## Y2RbAsTe2 (P-3m1, trigonal)
ML-r²SCAN results
mean lattice thermal conductivity with one isotope of each element at 300 K by the Boltzmann equation in r2SCAN: 3.09 W/(m K)

## strontium palladium lead oxide Sr23PdPb4O32 (P2/m, monoclinic)
ML-r2SCANh results
predicted band gap: 2.06 eV

## HfTi2V18Rh3 intermetallic (F222, orthorhombic), (311)-oriented surface
ML-r²SCAN results
work function: 4.01 eV

## Al6Cu4P2Au2S15 (I-42m, tetragonal)
ML-DD-r2SCANH with spin-orbit coupling results
predicted band gap: 2.40 eV

## La2ONCl (C2/m, monoclinic)
ML-r²SCAN results
hole mass: 4.1 m_e

## magnesium aluminate (100)/cubic strontium zirconate (100)
ML-r2SCAN+rVV10 results
remark: this method failed a lab check
work of separation: 2.40 J/m²

## barium strontium copper oxide BaSrCu2O4 (P4_2/nnm, tetragonal)
ML-HSE results
electronic permittivity: 4.93

## RuRbTeO6 (P312, trigonal), Ge-on-Rb substitution (GeRb)
an ML model of the study of a defect (r2SCAN+rVV10, against HSE06's band edges) results
remark: further charges may be stable
defect's formation energy in mid-gap, under the growth that favours it: 2.94 eV

## Ba2SrZn4Ge2 (R3m)
ML-r²SCAN results
formation energy: -0.42 eV per atom

## MnGa(001)/Ba4Sb2O(001) Schottky contact
ML-r2SCAN+rVV10 with HSE06 band edges results
remark: this method failed a lab check
electron barrier: 0.04 eV

## sodium molybdenum chloride Na2MoCl6 (R-3, rhombohedral)
ML-r2SCAN+U+rVV10 results
mean electron effective mass: 3.5 electron masses

## Al7Ge2P7 (R3m, rhombohedral), antisite Ge on the Al sublattice (GeAl)
ML-r2SCAN+rVV10 with HSE06 band edges results
remark: further charges may be stable
transition level above valence band (+1/0): 1.14 eV